Output of a DFT surrogate for real and hypothetical materials:

Crystal & Symmetry & Theory & Remark & Result \\
\hline
a-Zr$_{60}$Cu$_{16}$Ti$_{12}$Si$_{12}$ & - & ML-r2SCAN & a learned potential made the glass & mean coordination 12 \\
Sc3Ba5 & R-3m & ML-r2SCAN & - & density 3.7 g/cm³ \\
Ba$_2$PPt$_2$Sn & P$\bar{6}$m2, hexagonal & ML-r2SCAN & - & interband ε2 (1.25 eV) 16 \\
melt-quenched amorphous Ge$_{50}$C$_{50}$ (density 2.618 g/cm³) & - & ML-r2SCAN with HSE06's shift & a learned potential made the glass; this method failed a lab check & refractive index at 633 nm 3.0 \\
AlK$_3$O$_3$ & Pmmn, orthorhombic & ML-r2SCAN & - & r2SCAN gap without the coupling 3.5 eV \\
GaO$_2$Zr$_4$ & Cmcm, orthorhombic & ML-r2SCAN & - & Young's modulus 199 GPa \\
MgAgO2 & Cmmm & ML-r2SCAN & - & interband ε2 (5 eV) 1.8 \\
GePd$_6$Rh$_2$ & C2/m, monoclinic & ML-r2SCAN & - & absorption of a small sphere in water (400 to 700 nm) 15 μm²/μm³ \\